Estimated by a model fitted to DFT

## 4H-SiC (space group P63mc), Hf on C's site next to interstitial O
estimated HSE results
remark: shallow levels aren't counted
(0/-2) level relative to the valence band maximum: 2.56 eV

## monoclinic hafnium oxide, (Te_O–V_O) defect complex
ML-HSE results
remark: shallow levels aren't counted
(+6/+4) level relative to the valence band maximum: 0.67 eV